These calculated values have been blurred a little, so none is exact

polar orthorhombic HfO2, nearest-neighbor pair of Ti at a Hf site and a Sr atom occupying a Hf site
functional: approximate HSE06
location of ε(-3/-4) above the valence band edge: 5.68 eV